| crystal | space group | system | theory | azimuthally averaged tensile surface stress [N/m] |
|---|---|---|---|---|
| MnAlP | Pnma | (001) slab | ML-r²SCAN+rVV10 | 0.56 |